Learned estimates of DFT results for possibly hypothetical materials (not first-principles results):

With ML-HSE, we obtain for tetragonal Ti$_9$NbAl$_2$ (space group P4/nmm, tetragonal) a predicted band gap of 0.0 eV.

Calculations on triclinic CsTaCrO$_6$ (space group P1, triclinic) with ML-HSE yield a predicted band gap of 3.6 eV.

Calculations on Rb3SrCaY3Mn4O16 (space group P21/c) with ML-HSE yield a predicted band gap of 2.3 eV.

Calculations on hexagonal Na$_4$PtIn (space group P6$_3$/mmc, hexagonal) with ML-HSE yield a predicted band gap of 0.0 eV.

With ML-HSE, we obtain for Y2BiIr3O12 (space group Fdd2) a predicted band gap of 0.4 eV.

Calculations on monoclinic Cd$_2$Br$_3$Cl (space group C2/m, monoclinic) with ML-HSE yield a predicted band gap of 4.1 eV.

Calculations on trigonal KSrBiCl$_6$ (space group P-31c, trigonal) with ML-HSE yield a predicted band gap of 5.3 eV.

Calculations on orthorhombic Co$_2$CdZn$_2$S$_5$ (space group Imm2, orthorhombic) with an ML model of an optimally tuned hybrid with spin-orbit coupling yield a predicted band gap of 2.9 eV.